ML estimates.

Calculations on non-crystalline (SiO2)0.773(K2O)0.135(Y2O3)0.092 with ML-r2SCAN+rVV10 (remark: a learned potential made the glass) yield a mean coordination of the cations of 4.99.

With ML-r²SCAN, we obtain for La3Au4Pd4 [Immm, orthorhombic] a daylight through a 10 nm film of 32.2 %.